Values estimated by a neural network (not simulated directly):

Rb2NaHoF6 (space group I4/m) was studied in ML-r²SCAN shifted to the HSE06 gap, where its direct absorption coefficient at 589 nm equals 0.0 per μm.
Within ML-r²SCAN shifted to the HSE06 gap, AlLiMo2O8 (space group C2/c, monoclinic) is found to have a direct absorption coefficient at 589 nm of 0.0 per μm.
Within ML-r²SCAN+rVV10 shifted to the HSE06 gap, Ca4Cl5N2 (space group Fmmm, orthorhombic) is found to have a direct absorption coefficient at 589 nm of 0.2 per μm.
Within ML-r²SCAN+rVV10 shifted to the HSE06 gap, In2PuRb8Te10Y (space group C2/m, monoclinic) is found to have a direct absorption coefficient at 589 nm of 0.5 per μm.
Within ML-r²SCAN shifted to the HSE06 gap with spin–orbit coupling, Na4HgI4 (space group I4/m) is found to have a direct absorption coefficient at 589 nm of 0.0 per μm.
ErNiAtO6 (space group P312) was studied in ML-r²SCAN+U shifted to the HSE06 gap, where its direct absorption coefficient at 589 nm equals 0.5 per μm.
Within ML-r²SCAN+U+rVV10 shifted to the HSE06 gap, Br6Cs2KLi (space group P4/nbm, tetragonal) is found to have a direct absorption coefficient at 589 nm of 0.0 per μm.
Sr2SnO4 (space group I4/mmm) was studied in ML-r²SCAN shifted to the HSE06 gap, where its direct absorption coefficient at 589 nm equals 0.0 per μm.
BaZnNi2O4 (space group C2/m) was studied in ML-r²SCAN+U shifted to the HSE06 gap, where its direct absorption coefficient at 589 nm equals 0.0 per μm.
Within ML-r²SCAN shifted to the HSE06 gap, F4FrK2Tl (space group P2/m, monoclinic) is found to have a direct absorption coefficient at 589 nm of 0.0 per μm.
Within ML-r²SCAN shifted to the HSE06 gap, LiIrTl2H6 (space group P-3m1) is found to have a direct absorption coefficient at 589 nm of 0.0 per μm.
Within ML-r²SCAN shifted to the HSE06 gap with spin–orbit coupling, CaGe2SnBr8 (space group P2/m) is found to have a direct absorption coefficient at 589 nm of 0.1 per μm.
Within ML-r²SCAN+rVV10 shifted to the HSE06 gap, C12H17NO3 (space group P-1, triclinic) is found to have a direct absorption coefficient at 589 nm of 0.0 per μm.
Ti2VH13C10O (space group Cm, monoclinic) was studied in ML-r²SCAN+rVV10 shifted to the HSE06 gap, where its direct absorption coefficient at 589 nm equals 0.0 per μm.
LiMgB3S6 (space group Cc) was studied in ML-r²SCAN shifted to the HSE06 gap, where its direct absorption coefficient at 589 nm equals 0.0 per μm.
lanthanum yttrium oxide (space group Pbam, orthorhombic) was studied in ML-r²SCAN shifted to the HSE06 gap, where its direct absorption coefficient at 589 nm equals 0.0 per μm.
Within ML-r²SCAN shifted to the HSE06 gap, FHLiS2Tl (space group Cm, monoclinic) is found to have a direct absorption coefficient at 589 nm of 0.0 per μm.
I6MgV2 (space group C2/m, monoclinic) was studied in ML-r²SCAN+U+rVV10 shifted to the HSE06 gap, where its direct absorption coefficient at 589 nm equals 0.0 per μm.
Ag2O7Sb2Sr (space group Immm, orthorhombic) was studied in ML-r²SCAN shifted to the HSE06 gap, where its direct absorption coefficient at 589 nm equals 1.0 per μm.
Within ML-r²SCAN+U shifted to the HSE06 gap, NaCoCrF6 (space group P-31c) is found to have a direct absorption coefficient at 589 nm of 0.0 per μm.
Within ML-r²SCAN+rVV10 shifted to the HSE06 gap, (NO)F·4HF (space group Cc, monoclinic) is found to have a direct absorption coefficient at 589 nm of 0.0 per μm.
Ag6F8Mg (space group R-3, rhombohedral) was studied in ML-r²SCAN shifted to the HSE06 gap, where its direct absorption coefficient at 589 nm equals 0.0 per μm.
Ba3N2ORa (space group P4/mmm, tetragonal) was studied in ML-r²SCAN shifted to the HSE06 gap, where its direct absorption coefficient at 589 nm equals 9.5 per μm.
Within ML-r²SCAN shifted to the HSE06 gap, Cs2ZnHF3 (space group R32) is found to have a direct absorption coefficient at 589 nm of 0.0 per μm.